## neodymium cobaltite (space group Pnma), at 300 K
ML-r²SCAN+U results
percentage of κ_lat carried by phonon coherences: 5.1

## TaCrSr4O8 (space group Cmmm), at 300 K
ML-r²SCAN+U results
percentage of κ_lat carried by phonon coherences: 10.8